Learned estimates of DFT results for known or invented materials (not first-principles results):

When Hg2MgSb2 (space group No. 164) is calculated with ML-r²SCAN, the elastic shear modulus is 12 GPa. We ran ML-r2SCAN+rVV10 with HSE06 band edges on Cu2CdGeSe4(001)/TiO2(112) [I4_1/amd] and found that its valence band offset Ev(film) − Ev(substrate) is 3.1 eV. When the GaAsP (P fraction 0.875)/Si heterojunction, (001) orientation, at the in-plane lattice constant of Si is calculated with ML-HSE06+SOC (remark: this method failed a lab check), the conduction band offset Ec(second layer) − Ec(first layer) is -0.4 eV. When Y4PtIn3 (space group P4/mmm) is calculated with ML-r²SCAN, the intraband plasma frequency is 3.7 eV. We ran ML-r2SCAN with HSE06 band edges on Lu on the As site in Lu2Al2As2O9 (space group No. 55) (in the growth regime where the defect forms most readily) (remark: further charges may be stable) and found that its midgap formation energy is 1.5 eV. When Ni3Ge3Bi2As6 (space group No. 166) is calculated with ML-r2SCAN+rVV10, the E_form is -0.1 eV/atom. When YSb2 (space group No. 63) is calculated with ML-r2SCAN+rVV10, the predicted VBM–CBM gap is 0.0 eV. When non-crystalline Si0.16Sb0.62Te0.13S0.09 is calculated with ML-r2SCAN+rVV10 (remark: a learned potential made the glass), the E is 31 GPa. We ran ML-r2SCAN+rVV10 with HSE06 band edges on 1L h-BN on a TiN(100) electrode (remark: this method failed a lab check) and found that its electron Schottky barrier is 1.3 eV. We ran ML-r2SCAN+rVV10 on the Pt(111)/WSi2(001) (molybdenum disilicide type) interface (remark: this method failed a lab check) and found that its work of separation is 4.8 J m⁻². When PaAs(100) on a LaSeF(10-10) substrate is calculated with ML-r2SCAN+rVV10 with HSE06 band edges (remark: this method failed a lab check), the electron Schottky barrier is 0.1 eV. When a (10-1)-oriented MnO5P surface (space group No. 15) is calculated with ML-r2SCAN+U, the surface energy σ is 0.7 J m⁻².